Machine-learning estimates, not calculations

Within estimated HSE06, Ba on Hf's site next to La on Hf's site in monoclinic HfO2 is found to have a neutral binding energy of 0.7 eV.